a-Si0.12Sb0.51Te0.37 | ML-r2SCAN+rVV10 (remark: a learned potential made the glass) | mass density (ρ): 5.57 g cm⁻³
K7LiAs8 (space group Pa-3, No. 205) | ML-r²SCAN | B_0: 17.2 GPa
pyrite-type PtAs2 (110) on top of orthorhombic HfTe5 (010) | ML-r2SCAN+rVV10 (remark: this method failed a lab check) | interfacial work of separation: 0.42 J/m2
Si1−xGex (x = 0.84375)/Si1−xGex (x = 0.21875) heterojunction on Si0.375Ge0.625(001) | ML-HSE06 + spin-orbit coupling (remark: this method failed a lab check) | valence band offset ΔE_v (positive if lower in Si0.78125Ge0.21875): 0.46 eV
FeScO3 (space group Pnma, No. 62), (1 2 1) face | ML-r²SCAN | valence band maximum below the vacuum level: 6.08 eV
a-Al0.62As0.21Se0.17 | ML-r2SCAN+rVV10 (remark: a learned potential made the glass) | formation energy relative to the pure elements: -0.41 eV per atom
SnGe3S4 (space group R3, No. 146) | ML-r²SCAN | m_h: 0.85 mₑ
Na4Y3BiO8 (space group R-3m, No. 166), neutral O vacancy, under oxygen-rich conditions | ML-r²SCAN | E_form: 5.36 eV
film of ZrGe on AlSb (110) | ML-r²SCAN | interfacial energy: 0.92 J/m2
B7H25C30N11 (space group P21), neutral H vacancy, H-rich | ML-r²SCAN | E_form: 1.63 eV
amorphous Si48Mg44Y8 oxide | ML-r2SCAN with HSE06's shift (remark: a learned potential made the glass; this method failed a lab check) | estimated E_Tauc: 6.08 eV
Hf3MgBe2Ga6N12 (space group P1, No. 1) | ML-r²SCAN | electronic part of the relative permittivity at the r²SCAN level: 5.68